Estimated by a model fitted to DFT

diamond-cubic silicon, zirconium hopping between interstitial positions, 2+ charge state / ML-DFT (r2SCAN) / migration barrier 1.83 eV